Properties predicted by machine learning for real and hypothetical materials:

At the ML-r²SCAN+rVV10 level, a Zn (0001) coating on Sr-ended orthorhombic perovskite-structured SrSnO3 (010) (remark: this method failed a lab check) shows a work of separation of 0.75 J/m².